# Learned estimates of DFT results (not first-principles results)

When the InP3/GaN(0001) contact is calculated with ML-r²SCAN with HSE06 band edges (remark: this method failed a lab check), the Ec − EF at the interface is 0.63 eV.
We ran ML-r²SCAN with HSE06 band edges on the ZrGe/GaP(001) contact (remark: this method failed a lab check) and found that its Ec − EF at the interface is 1.03 eV.
When the NbO/O-terminated diamond(110) contact is calculated with ML-r²SCAN with HSE06 band edges (remark: this method failed a lab check), the Ec − EF at the interface is 3.37 eV.
When the YS/AlN(10-10) contact is calculated with ML-r²SCAN with HSE06 band edges (remark: this method failed a lab check), the Ec − EF at the interface is 2.14 eV.
When ErAs on Si(110) is calculated with ML-r²SCAN with HSE06 band edges (remark: this method failed a lab check; 4f levels left out), the Ec − EF at the interface is 0.55 eV.
We ran ML-r²SCAN with HSE06 band edges on the LuSi/β-Ga2O3(100) contact (remark: this method failed a lab check) and found that its Ec − EF at the interface is 0.01 eV.
We ran ML-r²SCAN with HSE06 band edges on the Pd5B2/AlN(000-1) contact (remark: this method failed a lab check) and found that its Ec − EF at the interface is 2.45 eV.
When the WNi4/CdTe(110) contact is calculated with ML-r²SCAN with HSE06 band edges (remark: this method failed a lab check), the Ec − EF at the interface is 0.02 eV.
We ran ML-r²SCAN with HSE06 band edges on the Au/AlN(0001) contact (remark: this method failed a lab check) and found that its Ec − EF at the interface is 2.50 eV.
When the MoNi3/α-Ga2O3(11-20) contact is calculated with ML-r²SCAN with HSE06 band edges (remark: this method failed a lab check), the Ec − EF at the interface is 0.81 eV.
We ran ML-r²SCAN with HSE06 band edges on GdB2 on GaN(10-10) (remark: this method failed a lab check; 4f levels left out) and found that its Ec − EF at the interface is 0.77 eV.
We ran ML-r²SCAN with HSE06 band edges on W5Si3 on Si(110) (remark: this method failed a lab check) and found that its Ec − EF at the interface is 0.54 eV.
When the HfSi/AlGaN2(000-1) contact is calculated with ML-r²SCAN with HSE06 band edges (remark: this method failed a lab check), the Ec − EF at the interface is 1.51 eV.
We ran ML-r²SCAN with HSE06 band edges on the Ni3Sb/Si(110) contact (remark: this method failed a lab check) and found that its Ec − EF at the interface is 0.52 eV.
We ran ML-r²SCAN with HSE06 band edges on Zr5Ge3 on AlGaN2(000-1) (remark: this method failed a lab check) and found that its Ec − EF at the interface is 1.91 eV.
When the TiPt8/SiGe(001) contact is calculated with ML-r²SCAN with HSE06 band edges (remark: this method failed a lab check), the Ec − EF at the interface is 0.79 eV.